Estimated by a model fitted to DFT

Q: What does surrogate r2SCAN+rVV10 give for BaCu4S3(011) (Cmcm) grown on YSF(10-10) (P63/mmc)?
A: The W_sep is 0.81 J m⁻².

Q: What does surrogate r2SCAN+rVV10 give for Ba3MgNb2O9(10-12) (P-3m1) grown on GeO2(110) (P42/mnm)?
A: The W_sep is 1.78 J m⁻².

Q: What does surrogate r2SCAN+rVV10 give for Immm V3B4(112) on P63mc BeO(10-10) (remark: this method failed a lab check: work of separation)?
A: The W_sep is 1.3 J m⁻².

Q: What does surrogate r2SCAN+rVV10 give for ScAl3(110) (Pm-3m) grown on Zr5Te6(10-11) (P-3m1)?
A: The W_sep is 1.27 J m⁻².

Q: What does surrogate r2SCAN+rVV10 give for ThOS(001) (P4/nmm) grown on SrMoO4(001) (I41/a)?
A: The W_sep is 1.04 J m⁻².

Q: What does surrogate r2SCAN+rVV10 give for P6/mmm VB2(10-12) on Im-3m Fe(110)?
A: The W_sep is 4.48 J m⁻².

Task: estimate the surrogate r2SCAN+rVV10 result for Th(111) (Fm-3m) grown on ZrO2(101) (P42/nmc) (remark: this method failed a lab check: work of separation).
Answer: W_sep 1.88 J m⁻²

Task: estimate the surrogate r2SCAN+rVV10 result for Y2BiO2(001) (I4/mmm) grown on MgAg(110) (Pm-3m).
Answer: W_sep 1.86 J m⁻²

Task: estimate the surrogate r2SCAN+rVV10 result for V2AlC(0001) (P63/mmc) grown on MoP2(111) (Cmc21).
Answer: W_sep 4.56 J m⁻²

Task: estimate the surrogate r2SCAN+rVV10 result for I4/mmm NbGa3(001) on Pm-3m PbTiO3(100) (remark: this method failed a lab check: work of separation).
Answer: W_sep 2.3 J m⁻²

Q: What does surrogate r2SCAN+rVV10 give for MoP(10-11) (P-6m2) grown on IrO2(100) (P42/mnm)?
A: The W_sep is 3.58 J m⁻².

Q: What does surrogate r2SCAN+rVV10 give for WB2(0001) (P63/mmc) grown on ZrIr3(100) (Pm-3m)?
A: The W_sep is 6.31 J m⁻².

Task: estimate the surrogate r2SCAN+rVV10 result for GeO2(110) (P42/mnm) grown on BaZnF4(010) (Cmc21).
Answer: W_sep 0.67 J m⁻²

Task: estimate the surrogate r2SCAN+rVV10 result for Ti3Se4(10-10) (P63/m) grown on Nb3Se4(10-10) (P63/m).
Answer: W_sep 2.05 J m⁻²

Task: estimate the surrogate r2SCAN+rVV10 result for NiSi(111) (Pnma) grown on RbSmS2(10-14) (R-3m) (remark: this method failed a lab check: work of separation).
Answer: W_sep 1.22 J m⁻²

Task: estimate the surrogate r2SCAN+rVV10 result for Ba2OTe(001) (P4/nmm) grown on HfO2(110) (Pca21).
Answer: W_sep 1.18 J m⁻²

Task: estimate the surrogate r2SCAN+rVV10 result for Sr3V2O8(01-12) (R-3m) grown on ZnAl2O4(100) (Fd-3m).
Answer: W_sep 1.61 J m⁻²

Task: estimate the surrogate r2SCAN+rVV10 result for P4/nmm PrOI(001) on R-3m B6P(10-11).
Answer: W_sep 0.28 J m⁻²

Q: What does surrogate r2SCAN+rVV10 give for BN(110) (F-43m) grown on HgCdO2(100) (C2/m)?
A: The W_sep is 1.46 J m⁻².

Q: What does surrogate r2SCAN+rVV10 give for P-31m Ta2N(10-10) on I41/amd SrCu2O2(100) (remark: this method failed a lab check: work of separation)?
A: The W_sep is 2.92 J m⁻².

Q: What does surrogate r2SCAN+rVV10 give for CuSe2(101) (Pnnm) grown on SnS2(0001) (P-3m1) (remark: this method failed a lab check: work of separation)?
A: The W_sep is 0.24 J m⁻².

Task: estimate the surrogate r2SCAN+rVV10 result for Ni2Si(001) (Pnma) grown on TaO2(100) (P42/mnm).
Answer: W_sep 1.98 J m⁻²

Task: estimate the surrogate r2SCAN+rVV10 result for Ta2B(101) (I4/mcm) grown on CaSO4(001) (Cmcm) (remark: this method failed a lab check: work of separation).
Answer: W_sep 0.79 J m⁻²

Task: estimate the surrogate r2SCAN+rVV10 result for ThN(100) (Fm-3m) grown on Zr5Al3C(10-10) (P63/mcm).
Answer: W_sep 2.02 J m⁻²